Rough figures, taken from calculations and perturbed at random.

The approximate HSE06 functional places the metastable Ec − ε(3+/2+) for carbon incorporated on the silicon sublattice adjacent to a nitrogen vacancy in β-silicon nitride (remark: C_Si–v_N can rearrange into a lower defect) at 4.37 eV.
This section concerns germanium incorporated on the silicon sublattice adjacent to germanium incorporated on the silicon sublattice in β-silicon nitride (P63/m, No. 176), whose metastable ε(0/-) − Ev in approximate r2SCAN is about 4.28 eV.
With approximate HSE06, the complex binding energy for EF at midgap (energy cost of separating the pair) for As on Ge's site next to interstitial H in rutile GeO2 (P42/mnm) is -0.6 eV.
Result for tantalum incorporated on the hafnium sublattice adjacent to the nitrogen interstitial in monoclinic hafnia (remark: Ta_Hf–N_i(-2) can rearrange into a lower defect; Ta_Hf–N_i can rearrange into a lower defect), approximate HSE06 level, ε(0/2-) − Ev: about 3.4 eV.
Result for lanthanum incorporated on the zirconium sublattice adjacent to the hydrogen interstitial in HZO (HfZrO4) (Pc, No. 7, an ordered alloy) (remark: the host may rearrange around La_Zr–H_i(+2)), approximate PBE0 level, ε(2+/+) − Ev: about 0.60 eV.
The conduction band offset Ec(AlN) − Ec(GaN) obtained with approximate HSE06 for the junction between the AlN layer and the underlying (0001)-oriented GaN is about 1.39 eV.
Note that the approximate r2SCAN+rVV10 work of separation per unit area for the P4/mmm CuAu (101)/F-43m SiC (110) interface (remark: this method failed a lab check: work of separation) is about 2.92 J m-2.
Approximate PBE0 ε(5+/4+) − Ev for Ca on La's site next to N on O's site in rhombohedral LaAlO3 (R-3c) (remark: Ca_La–N_O(+5) may not be converged): about 0.6 eV.
With exchange and correlation described by approximate r2SCAN, the [0 0 1] migration barrier for diffusion of interstitial gold in β-silicon nitride (1+ charge state) is about 0.01 eV.
The approximate r2SCAN unrelaxed work of adhesion for an Al3Hf electrode on amorphous SiO2 (remark: a learned potential made the glass) is 0.72 J m-2.
We consider a BN/LaOBr van der Waals heterostructure (remark: this method failed a lab check: barrier for holes), for which the approximate r2SCAN+rVV10 with HSE06 band edges valence band offset Ev(LaOBr) − Ev(BN) is -1.4 eV.
The entry for Ru migration by the vacancy mechanism in ZrN (Fm-3m, rock-salt, on Zr's site, paired with a vacancy of Zr) (remark: The lowest form has the vacancy as far from the guest as the definition allows, so they may repel, and be kept together only by the definition) records the approximate r2SCAN Em (3D) as about 2.21 eV.
For the minimum segregation energy for beryllium in nickel at 500 K, the approximate r2SCAN value is -0.65 eV.
For a system consisting of carbon in molybdenum at 500 K, the approximate r2SCAN minimum segregation energy is about -2.64 eV.
Note on carbon incorporated on the oxygen sublattice adjacent to lithium incorporated on the gallium sublattice in beta-gallium(III) oxide (C2/m, No. 12) (remark: C_O–Li_Ga(0) has rearranged away from the named sites; C_O–Li_Ga(-1) has rearranged away from the named sites): metastable Ec − ε(0/-) with approximate HSE06 is about 0.74 eV.
The approximate HSE06 functional places the complex binding energy for Fermi level at the host's own trapped hole's level (energy cost of separating the pair) for germanium incorporated on the gallium sublattice adjacent to silicon incorporated on the gallium sublattice in monoclinic gallium(III) oxide at -0.58 eV.
